About these data: all values are estimated by a machine-learned model of the named method and are neither calculated nor measured. Some random noise has been added.

With surrogate HSE06, the binding energy (neutral pair from neutral constituents, energy released on pairing) for interstitial lithium complexed with a molybdenum substitutional (Li<sub>i</sub>–Mo<sub>Si</sub>) in diamond cubic elemental silicon is 1.42 eV.
The predicted binding energy (positive if they attract) (between neutral defects) for the Fe(Ge)-In(Ge) complex in diamond-cubic germanium, using surrogate HSE06, is about 0.26 eV.
Using surrogate HSE06, we find that the pair binding energy (neutral pair from neutral constituents, energy released on pairing) for a Hf–Mo defect pair (Hf<sub>i</sub>–Mo<sub>i</sub>) in Si (elemental silicon) is 1.1 eV.
This section concerns a vacancy decorated with two C on adjacent substitutional sites in diamond-cubic germanium after capturing the Na_i defect, whose capture energy (drop in energy on adding one neutral interstitial to the neutral cluster) in surrogate HSE06 is 3.3 eV.
We consider Bi on Si's site next to Fe on Ge's site in zinc-blende SiGe (F-43m, an ordered alloy), for which the surrogate HSE06 binding energy of the complex for neutral pair from neutral constituents (energy released on pairing) is 1.60 eV.
The surrogate HSE06 prediction for the stepwise interstitial binding energy of a monovacancy with three Ga substituted in its first shell in Si-I after capturing the Ni_i defect (remark: all defects neutral) is 2.2 eV.
The surrogate HSE06 data give the binding energy (positive if they attract) (between neutral defects) for a Li–Pd defect pair (LiSi–PdSi) in silicon (Si) as about 1.87 eV.
The surrogate HSE06 functional places the binding energy (positive if they attract) (between neutral defects) for a substitutional Sc atom complexed with a substitutional Cd atom in Si at 1.1 eV.
For sodium substituting for germanium adjacent to yttrium substituting for germanium (Na_Ge–Y_Ge) in zinc-blende Si0.5Ge0.5 (ordered alloy phase), the pair binding energy (neutral defects, positive if bound) expected from surrogate HSE06 is about 3.0 eV.
For Ni at an interstitial site added to the C3V complex in Si-I (remark: all defects neutral), the stepwise interstitial binding energy at the surrogate HSE06 level of theory is 2.22 eV.
Property: pair binding energy (isolated defects minus complex) for neutral pair from neutral constituents; system: Fe on Si's site next to interstitial N in zinc-blende SiGe (F-43m, an ordered alloy); surrogate HSE06 value: 1.3 eV.
